Machine-learning estimates for known or invented materials (not simulated directly)

Lu4Ga3 (1 1 0) [I4/mmm, no. 139] by ML-r2SCAN → surface energy 1.25 J/m2